Calculated results with some random noise added

Compound  Symmetry  System  Theory  Remark  Result
4H-silicon carbide  -  nitrogen in an interstitial position adjacent to a carbon-on-silicon antisite defect (N_i–C_Si)  approximate hybrid DFT (HSE06)  C_Si–N_i(+1) can rearrange into a lower defect; the host may rearrange around C_Si–N_i(+1); C_Si–N_i can rearrange into a lower defect; N_i can rearrange into a lower defect  binding energy of the complex for (C_Si–N_i)^{+1} from C_Si^{0} + N_i^{+1} (energy released on pairing) 2.57 eV
cubic diamond (carbon)  -  hydrogen in an interstitial position adjacent to a carbon vacancy (H_i–V_C)  approximate hybrid DFT (HSE06)  -  (-2/-1) defect level above the top of the valence band 4.55 eV
diamond cubic silicon  Fd-3m, No. 227  chlorine in an interstitial position adjacent to substitutional selenium (Cl_i–Se_Si)  approximate hybrid DFT (HSE06)  -  binding energy of the complex for Fermi level at the conduction band minimum (energy released on pairing) 1.38 eV
hexagonal La2O3  P-3m1  F on O's site next to Ge on La's site  approximate hybrid DFT (HSE06)  the host may rearrange around F_O–Ge_La(-2)  (-4/-2) defect level above the top of the valence band 4.41 eV
Cu2O  Pn-3m  Na migration by the interstitial mechanism, cuprite, charge +1  approximate hybrid DFT (HSE06)  -  three-dimensional migration energy 0.06 eV
cubic Y2O3  Ia-3  N on O's site next to interstitial H  approximate hybrid DFT (HSE06)  the host may rearrange around N_O–H_i(+5); N_O–H_i(+5) may not be converged  binding energy of the complex for (N_O–H_i)^{+5} from N_O^{+4} + H_i^{+1} (energy released on pairing) -0.89 eV
monoclinic zirconia  P21/c, No. 14  substitutional nitrogen impurity at the oxygen site adjacent to a substitutional gallium impurity at the zirconium site (N_O–Ga_Zr)  approximate hybrid DFT (HSE06)  -  binding energy of the complex for (Ga_Zr–N_O)^{+4} from Ga_Zr^{-1} + N_O^{+5} (energy released on pairing) 2.57 eV
β-gallium oxide  C2/m, No. 12  substitutional tin impurity at the gallium site adjacent to a substitutional fluorine impurity at the oxygen site (Sn_Ga–F_O)  approximate hybrid DFT (HSE06)  -  binding energy of the complex for (F_O–Sn_Ga)^{0} from F_O^{+1} + Sn_Ga^{+1} + 2 e⁻ (energy released on pairing) -0.14 eV
c-indium oxide  -  substitutional zirconium impurity at the indium site adjacent to a substitutional nitrogen impurity at the oxygen site (Zr_In–N_O)  approximate hybrid DFT (HSE06)  -  binding energy of the complex for (N_O–Zr_In)^{0} from N_O^{-1} + Zr_In^{+1} (energy released on pairing) 0.46 eV
2H-WS2  P63/mmc  Cl on S's site next to Mo on W's site  approximate hybrid DFT (HSE06)  -  binding energy of the complex for (Cl_S–Mo_W)^{0} from Cl_S^{0} + Mo_W^{0} (energy released on pairing) 0.19 eV
rhombohedral lithium tantalate  -  nickel hopping between interstitial positions, doubly positive, unpaired electrons: 2  approximate hybrid DFT (HSE06)  -  (0 0 1) in-plane migration barrier 1.97 eV
zinc-blende boron arsenide  -  chlorine hopping between interstitial positions, singly positive  approximate hybrid DFT (HSE06)  -  three-dimensional migration energy 1.23 eV